Approximate values from a learned model for known or invented materials

Ga<sub>2</sub>CdO<sub>2</sub> (Cmc2<sub>1</sub>, orthorhombic)
functional: ML-r2SCAN meta-GGA
direction-averaged coefficient of linear thermal expansion (CLTE) at room temperature: 10.9 ×10⁻⁶ K⁻¹

Rh<sub>10</sub>Cu<sub>21</sub>GaHo<sub>2</sub>Sr<sub>7</sub> (P4mm, tetragonal)
functional: ML-r2SCAN meta-GGA
enthalpy of formation: -0.22 eV atom⁻¹

Be<sub>3</sub>Mo on an a-ZrO<sub>2</sub> substrate, interfacial oxygen 7 nm⁻²
functional: ML-r2SCAN meta-GGA
remark: a learned potential made the glass; this method failed a lab check
effective work function of the metal on the dielectric: 3.81 eV

amorphous Si59Mo24Y17 oxide
functional: ML-r²SCAN+rVV10
remark: a learned potential made the glass
density (d): 3.47 g/cm^3